ML-r²SCAN with HSE06's shift gives non-crystalline 72.4La2O3-20.7HfO2-6.9ZrO2 (mol%) (remark: a learned potential made the glass; this method failed a lab check) an estimated Tauc gap of 5.0 eV.